| Crystal | Symmetry | Theory | LSPR quality factor −ε′/ε″ (λ = 633 nm) |
|---|---|---|---|
| tetragonal AgZn2Al | No. 123 | ML-r2SCAN meta-GGA | 1.76 |
| rhombohedral Sc4Rh2PtSn | No. 166 | ML-r2SCAN meta-GGA | 0.19 |
| trigonal Zr10Ge6C | No. 162 | ML-r2SCAN meta-GGA | 0.00 |
| tetragonal Zn6Bi5Ir2Au | No. 141 | ML-r2SCAN+rVV10 | 0.17 |